ML-r2SCAN predicts that a (001)-oriented Nb$_{4}$HfO$_{6}$ surface (P4/mmm) has a r²SCAN ΔE$_{ads}$(F) of -2.29 eV.

ML-RPBE predicts that a (013)-oriented Ru$_{2}$CoPt$_{3}$As$_{3}$ surface (Amm2) has a ΔE_C (RPBE) of 2.06 eV.

an ML model of the study of adsorption in HSE06 (starting from r²SCAN's structures) gives a (230)-oriented Pt$_{3}$Ge$_{5}$ surface (Pmn2$_{1}$) a hybrid-DFT (HSE06) adsorption energy for *H of -0.26 eV.

ML-RPBE gives the (110) surface of Ca3In (I-4) a ΔE_C (RPBE) of 2.63 eV.

ML-RPBE predicts that a (112)-oriented IrMgLa$_{2}$Ca surface (P4/mmm) has a DFT-RPBE CH$_{3}$ adsorption energy of 0.39 eV.

ML-RPBE gives a (111)-oriented Pd$_{2}$LaSrP$_{2}$ surface (Pmm2) a ΔE_N (RPBE) of 0.38 eV.

an ML model of the study of adsorption in HSE06 (starting from r²SCAN's structures) gives a (110)-oriented Ga$_{5}$PdMg$_{2}$ surface (Cmcm) a hybrid-DFT (HSE06) adsorption energy for *H of 0.00 eV.

ML-RPBE gives the (111) surface of TiIr2O6 (P42/mnm) a ΔE_O (RPBE) of 1.09 eV.

ML-RPBE gives a (001)-oriented SnPt$_{2}$Te surface (P2$_{1}$/m) a ΔE_H (RPBE) of -0.08 eV.

ML-RPBE gives the (101) surface of OCuAl4 (P4/mmm) a ΔE_C (RPBE) of 2.75 eV.

ML-r2SCAN gives the (010) surface of InAl (Cmcm) a r²SCAN ΔE$_{ads}$(N) of 0.06 eV.

ML-RPBE gives a (110)-oriented ZnV$_{6}$Al surface (Pm$\bar{3}$n) a ΔE_N (RPBE) of -2.55 eV.